# Values estimated by a neural network for real and hypothetical materials (not first-principles results)

According to ML-r2SCAN, Ir2TbAs2 (space group I4/mmm) has a largest gap in the phonon spectrum of 22 cm^-1.
According to ML-r2SCAN, SrErSi (space group Fmmm) has a largest gap in the phonon spectrum of 39 cm^-1.
At the ML-r2SCAN level, CuPd2Mg (space group Pmmn) shows a largest gap in the phonon spectrum of 16 cm^-1.
According to ML-r²SCAN+U, NbFeBiNaO6 (space group R3) has a largest gap in the phonon spectrum of 66 cm^-1.
According to ML-r²SCAN+U, KCa(CO3)F (space group P-6c2) has a largest gap in the phonon spectrum of 340 cm^-1.
At the ML-r2SCAN level, BiMgSe (space group Pbca) shows a largest gap in the phonon spectrum of 33 cm^-1.
According to ML-r2SCAN, Li3AlTlInS5 (space group Cm) has a largest gap in the phonon spectrum of 25 cm^-1.
According to ML-r2SCAN, BiDy3K4Se8 (space group R-3m) has a largest gap in the phonon spectrum of 0 cm^-1.
According to ML-r²SCAN+rVV10, Sb2TeS2 (space group R3m) has a largest gap in the phonon spectrum of 3 cm^-1.
According to ML-r2SCAN, Mg2SeO (space group P-4m2) has a largest gap in the phonon spectrum of 27 cm^-1.
At the ML-r2SCAN level, Si3AgBi3Se4S7 (space group P63) shows a largest gap in the phonon spectrum of 114 cm^-1.
At the ML-r2SCAN level, IrScSr2Se6 (space group Fm-3m) shows a largest gap in the phonon spectrum of 44 cm^-1.